InAsTe (Pnma), (001) slab, from the bulk band edges / ML-HSE06 / IP: 5.14 eV